formula; space group; method; plasma energy ħω_p [eV]
Hf2ZrSc2Al2Ge11; Cmcm, No. 63; ML-DFT (r2SCAN); 3.51
La3Au2Sn2; I4/mmm, No. 139; ML-DFT (r2SCAN); 3.02